Note: every value here is a machine-learned estimate of the named method's result; none was calculated or measured. Some random noise has been added.

Modelling the carbon-on-Si substitution located at the Si (001)/Sb (arsenic type) boundary (remark: an idealized interface) with estimated r2SCAN meta-GGA, one finds that the segregation energy (best interface site versus semiconductor bulk, negative values favour pile-up) is about -0.26 eV.
Our estimated HSE06 hybrid DFT estimate of the total cluster binding energy for a vacancy with one Be and one Bi on neighbouring lattice sites in elemental silicon-I (remark: all defects neutral) is 3.7 eV.
For the defect-defect binding energy of one titanium atom adsorbed on the sheet with the Se vacancy as its nearest neighbour in single-layer WSe<sub>2</sub> (remark: all defects neutral), estimated HSE06 hybrid DFT yields 3.8 eV.
For Na (110) in contact with fluorite-type SrF<sub>2</sub> (111) across an interface containing 1.17 ML of sulfur (remark: this method failed a lab check: a work of adhesion's change between two substrates), we find the estimated r2SCAN+rVV10 relaxed work of adhesion to be 0.4 J m⁻².
If you need the E_bind for neutral pair from neutral constituents (isolated defects minus complex) for a complex of substitutional sodium and vanadium in an interstitial position in Ge (germanium), estimated HSE06 hybrid DFT gives 2.7 eV.
Going by estimated HSE06 hybrid DFT, the pair binding energy (neutral pair from neutral constituents, positive = bound) for interstitial Cu next to interstitial N in 3C-SiC (F-43m) should be 2.2 eV.
The entry for the Bi–Sc complex (Bi_S–Sc_i) in 2H-MoS2 (P6_3/mmc) records the estimated HSE06 hybrid DFT association energy (neutral pair from neutral constituents, positive = bound) as 1.05 eV.
For the B$_{i}$–Zr$_{i}$ pair in Si, the binding energy (energy cost of separating the pair) for neutral defects expected from estimated HSE06 hybrid DFT is 2.0 eV.
Estimated interfacial work of separation (both surfaces relaxed, impurity retained by the one that binds it more strongly) for TiN (001) on FeB-type TiSi (210) with an amount of sulfur equivalent to 1/3 ML where the two meet (remark: this method has passed no lab check, and failed one on pairs that react) (estimated r2SCAN+rVV10): 1.2 J m⁻².
The estimated r2SCAN meta-GGA value of the interfacial work of separation for a film of Co (0001) on Ti-terminated tetragonal perovskite-type PbTiO<sub>3</sub> (100) with an amount of silicon equivalent to 2/3 ML at the interface (remark: not checked against measurements) is 0.8 J m⁻².
At the estimated r2SCAN meta-GGA level, the best-site segregation energy (interface minus semiconductor interior) for carbon at an interstitial site where Na meets Ge (110) (remark: an idealized interface) is -2.1 eV.
In this work, the work of separation after relaxation for Ru (0001) bonded to O-terminated delafossite-type PdCoO<sub>2</sub> (0001) with sulfur at a coverage of 0.86 ML in between (remark: not checked against measurements) at the estimated r2SCAN meta-GGA level is 0.2 J m⁻².
Within the estimated HSE06 hybrid DFT approximation, the binding energy (positive if they attract) (between neutral defects) for a boron–tellurium defect pair (B_Ge–Te_O) in quartz-type germania takes the value 2.3 eV.
What does estimated r2SCAN meta-GGA give for the interfacial work of separation of the interface between V (110) and lithium niobate-type LiTaO<sub>3</sub> (10-10) containing 10.7 atoms/nm² of phosphorus (remark: not checked against measurements)? 0.07 J m⁻².
The estimated r2SCAN+rVV10 work of separation (relaxed separated slabs minus the joined interface, per unit area, with the impurity on its preferred side) for In<sub>2</sub>O<sub>3</sub> (110) (bixbyite type) covered first with 1.1e15 atoms/cm² of carbon and then with Ni (001) (remark: this method failed a lab check: a work of adhesion's change between two substrates) is about 1.6 J m⁻².
According to estimated r2SCAN meta-GGA, the interfacial segregation energy (energy at the preferred interface site, taking the semiconductor interior as zero) for one molybdenum atom in an interstitial position at the Ni<sub>2</sub>In/Ge (110) interface (remark: an idealized interface) equals -2.60 eV.
